# A fitted model's guesses for real and hypothetical materials

Nb3PO (Cmcm, no. 63) was studied in ML-r2SCAN+rVV10, where its electronic DOS at the Fermi energy equals 0.479 per eV per atom. the Ag-Cd-Al compound Ag4Cd2Al3 (Amm2, no. 38) was studied in ML-r2SCAN, where its electronic DOS at the Fermi energy equals 0.242 per eV per atom. the La-Pt-Sn compound La2Pt8Sn (Amm2, no. 38) was studied in ML-r2SCAN, where its electronic DOS at the Fermi energy equals 0.473 per eV per atom. the La-Au-Zn-Ga compound LaAu4Zn2Ga (R-3m, no. 166) was studied in ML-r2SCAN, where its electronic DOS at the Fermi energy equals 0.348 per eV per atom. the Fe-Pt-Ni compound Fe2PtNi9 (P4/mmm, no. 123) was studied in ML-r2SCAN, where its electronic DOS at the Fermi energy equals 0.85 per eV per atom. the Ca-La-Ag-Pd compound Ca12La18Ag25Pd5 (Cm, no. 8) was studied in ML-r2SCAN, where its electronic DOS at the Fermi energy equals 0.72 per eV per atom. Zr3P2N (C2/c, no. 15) was studied in ML-r2SCAN, where its electronic DOS at the Fermi energy equals 0.341 per eV per atom. Within ML-r2SCAN, Bi2NiTa6Sc2Hf4 (R3, no. 146) is found to have an electronic DOS at the Fermi energy of 0.94 per eV per atom. CaMgCo2Mo2Rh6 (P21/m) was studied in ML-r2SCAN, where its electronic DOS at the Fermi energy equals 0.571 per eV per atom. lanthanum indium boride (La2InB) (P63/mmc, no. 194) was studied in ML-r2SCAN, where its electronic DOS at the Fermi energy equals 0.78 per eV per atom. Within ML-r2SCAN, ScCr3As2Ir3 (P-62m, no. 189) is found to have an electronic DOS at the Fermi energy of 0.428 per eV per atom. Within ML-r2SCAN, the Ni-Pd-Au compound Ni2Pd5Au5 (C2/m, no. 12) is found to have an electronic DOS at the Fermi energy of 0.623 per eV per atom. Within ML-r2SCAN, the Pd-Al compound Pd2Al3 (P-3m1, no. 164) is found to have an electronic DOS at the Fermi energy of 0.223 per eV per atom. Within ML-r2SCAN+rVV10, tantalum cobalt telluride (Ta2CoTe6) (C2/m, no. 12) is found to have an electronic DOS at the Fermi energy of 0.341 per eV per atom. V3Ge4Pt (I4/mmm, no. 139) was studied in ML-r2SCAN, where its electronic DOS at the Fermi energy equals 0.508 per eV per atom. Within ML-r2SCAN, ZrP2RuRh2 (Pmma, no. 51) is found to have an electronic DOS at the Fermi energy of 0.379 per eV per atom. Within ML-r2SCAN, the Nb-Cr-Ir compound NbCr2Ir3 (Cmmm, no. 65) is found to have an electronic DOS at the Fermi energy of 0.526 per eV per atom. Ni14WAl (Amm2) was studied in ML-r2SCAN, where its electronic DOS at the Fermi energy equals 1.04 per eV per atom. the Au-Ag-Al-Sn compound Au2Ag4Al3Sn (P-4m2, no. 115) was studied in ML-r2SCAN, where its electronic DOS at the Fermi energy equals 0.274 per eV per atom. Within ML-r2SCAN, the Y-Pd-Pt compound Y2Pd9Pt (P4/mmm, no. 123) is found to have an electronic DOS at the Fermi energy of 0.73 per eV per atom. the Hf-Mo-Tc compound HfMoTc2 (Fm-3m, no. 225) was studied in ML-r2SCAN, where its electronic DOS at the Fermi energy equals 0.295 per eV per atom. Within ML-r2SCAN, the Ba-Sc-Sn compound Ba2Sc7Sn3 (P2/m, no. 10) is found to have an electronic DOS at the Fermi energy of 0.580 per eV per atom. Within ML-r2SCAN, uranium molybdenum silicide (U2Mo3Si5) (P4/mnc, no. 128) is found to have an electronic DOS at the Fermi energy of 0.713 per eV per atom. HfZr3Ge16Au60 (P4/mmm, no. 123) was studied in ML-r2SCAN, where its electronic DOS at the Fermi energy equals 0.341 per eV per atom.